Estimates, from a fitted model

For each compound: ML-estimated thermal conductivity [W/(m K)]; ML-estimated formation enthalpy [eV/atom]; ML-estimated Debye temperature [K]; ML-estimated polycrystalline bulk modulus [GPa]; ML-estimated volume per atom [Å^3]
Ca1.6Ba0.4B2O5 is 2.42 -3.13 470 85 12.4
CoPSe3 is 5.2 -0.31 200 34.4 21
In2BaGeS6 is 0.82 -1.08 240 38.2 25
P-1 Zn3Cs2Ge5O14 is 2.36 -1.98 300 45.1 16.1
AgScTe2 is 1.00 -0.92 180 46.8 27
OsCeBa2O6 is 2.44 -2.76 340 132 15.2
Nb0.05V0.95Se2 is 2.77 -0.78 210 45.8 20
AgSe is 2.35 -0.10 150 40.8 23
NiHoGe2 is 18.3 -0.73 310 111 17.3
Si2.82Hf0.18B3.71O0.22 is 16.3 -0.25 810 159 11.2
Zn0.95Mg0.05SiSb2 is 9.0 -0.06 280 58 27
Dy3Al5O12 is 9.2 -3.66 640 189 10.8
Ti2Sb is 9.7 -0.58 270 108 18.5
CdSr3O3 is 1.70 -2.48 330 75 18.9
AlPr3O6 is 2.56 -3.68 410 136 14.7
PF6 is 2.10 -2.56 200 7.6 13.6
Mg3Bi1.94Sb0.06 is 1.25 -0.33 170 38.8 28
SnCrO3 is 4.08 -2.01 420 111 12.1
Tb0.05Yb0.95VO4 is 4.12 -3.15 420 141 13.0
LiY0.99Er0.01F4 is 5.6 -4.06 430 81 12.0
BaGeAs2 is 2.42 -0.68 210 44.7 28
YZn2Si2P5 is 4.07 -0.62 410 82 19.7
Fe3Nb2Tb3O14 is 2.26 -2.88 470 157 12.1
V0.9Cr0.1O2 is 2.80 -2.45 520 130 11.5